Machine-learning estimates, not calculations

We ran ML-estimated hybrid DFT (HSE06) on a defect pair of an iron substitutional on gallium and a cadmium substitutional on gallium in GaAs (gallium(III) arsenide) and found that its binding energy (positive if they attract) (Cd_Ga(-1) + Fe_Ga(0) → Cd_Ga–Fe_Ga(-1)) is 0.05 eV.

We ran estimated hybrid DFT (HSE06) on a defect pair of a tungsten substitutional on indium and a sulfur substitutional on phosphorus in InP (indium(III) phosphide) and found that its binding energy (positive if they attract) (between neutral defects) is 0.5 eV.

We ran ML-estimated hybrid DFT (HSE06) on vanadium interstitial migration in hexagonal lanthana (q=0) and found that its migration barrier is 1.27 eV.

We ran ML-hybrid DFT (HSE06) on a defect pair of a zinc substitutional on cadmium and a carbon substitutional on tellurium in CdTe (cadmium telluride) and found that its binding energy (positive if they attract) (C_Te(0) + Zn_Cd(0) → C_Te–Zn_Cd(0)) is 0.1 eV.

When migration of the Sb_{Ti}–V_{Ti} pair in TiN (titanium mononitride) is calculated with ML-DFT (r2SCAN), the migration barrier is 3.75 eV.

We ran surrogate hybrid DFT (HSE06) on Al on Si's site next to interstitial Li in alpha-quartz SiO2 in P3221 and found that its binding energy (positive if they attract) (Al_Si(0) + Li_i(+1) → Al_Si–Li_i(+1)) is 0.27 eV.

We ran estimated hybrid DFT (HSE06) on a defect pair of a nitrogen-on-aluminum antisite defect and a molybdenum substitutional on aluminum in AlN (aluminum nitride) (remark: shallow levels aren't counted) and found that its transition level above valence band (-3/-4) is 5.37 eV.

When manganese interstitial migration in ZnSe (zinc(II) selenide) (q=+1) is calculated with estimated hybrid DFT (HSE06), the migration barrier is 0.52 eV.

When a defect pair of a selenium substitutional on fluorine and a copper substitutional on calcium in alpha-calcium fluoride is calculated with ML-estimated hybrid DFT (HSE06), the binding energy (positive if they attract) (Cu_Ca(0) + Se_F(0) → Cu_Ca–Se_F(0)) is 2.34 eV.

We ran estimated hybrid DFT (HSE06) on a defect pair of a sodium substitutional on hafnium and a cadmium substitutional on hafnium in m-hafnia and found that its binding energy (positive if they attract) (Cd_Hf(0) + Na_Hf(+1) → Cd_Hf–Na_Hf(+1)) is 0.79 eV.

When a defect pair of the sodium interstitial and a carbon monovacancy in 4H-silicon carbide is calculated with ML-hybrid DFT (HSE06) (remark: shallow levels aren't counted), the transition level above valence band (+1/0) is 1.9 eV.

We ran ML-predicted DFT (r2SCAN) on fluorine interstitial migration in Ag (elemental silver) and found that its migration barrier is 0.32 eV.

When hafnium interstitial migration in rutile stannic oxide (q=+2) is calculated with ML-estimated DFT (r2SCAN), the migration barrier is 1.75 eV.

When S on As's site next to interstitial N in zinc-blende AlAs in F-43m is calculated with ML-hybrid DFT (HSE06), the binding energy (positive if they attract) (S_As(+1) + N_i(0) → S_As–N_i(+1)) is 0.25 eV.

When a defect pair of a lutetium substitutional on aluminum and a beryllium substitutional on aluminum in corundum (aluminum oxide) is calculated with surrogate hybrid DFT (HSE06), the binding energy (positive if they attract) (between neutral defects) is 0.45 eV.

We ran ML-hybrid DFT (HSE06) on a defect pair of a zirconium substitutional on magnesium and a fluorine substitutional on oxygen in MgO (magnesia) and found that its binding energy (positive if they attract) (F_O(+1) + Zr_Mg(0) → F_O–Zr_Mg(+1)) is 0.36 eV.

We ran ML-estimated hybrid DFT (HSE06) on a defect pair of the chromium interstitial and a strontium substitutional on silicon in β-silicon nitride and found that its binding energy (positive if they attract) (Fermi level at mid-gap) is 2.04 eV.

When N on O's site next to W on Zn's site in InGaZnO4 in P2/m (an ordered alloy) is calculated with surrogate hybrid DFT (HSE06), the binding energy (positive if they attract) (N_O(+4) + W_Zn(+4) → N_O–W_Zn(+8)) is -3.21 eV.

We ran ML-hybrid DFT (HSE06) on a defect pair of the beryllium interstitial and a titanium substitutional on indium in bixbyite indium(III) oxide and found that its binding energy (positive if they attract) (between neutral defects) is -0.51 eV.

We ran estimated DFT (r2SCAN) on sulfur interstitial migration in GaN (gallium(III) nitride) (q=-2) and found that its migration barrier is 1.5 eV.

We ran estimated hybrid DFT (HSE06) on Cl on Se's site next to Zn on W's site in 2H-WSe2 in P63/mmc (remark: shallow levels aren't counted) and found that its transition level above valence band (-1/-2) is 0.8 eV.

When a defect pair of a sulfur monovacancy and a beryllium substitutional on molybdenum in molybdenite (molybdenum disulphide) in P6_3/mmc is calculated with ML-estimated hybrid DFT (HSE06) (remark: shallow levels aren't counted), the transition level above valence band (-2/-3) is 1.33 eV.

When a defect pair of a zirconium substitutional on scandium and an iron substitutional on scandium in cubic scandia is calculated with ML-hybrid DFT (HSE06), the binding energy (positive if they attract) (Fe_Sc(-1) + Zr_Sc(+1) → Fe_Sc–Zr_Sc(0)) is 0.45 eV.

We ran ML-hybrid DFT (HSE06) on a defect pair of the chromium interstitial and a silicon monovacancy in sinoite (disilicon dinitride oxide) and found that its binding energy (positive if they attract) (v_Si(0) + Cr_i(+1) → v_Si–Cr_i(+1)) is 3.84 eV.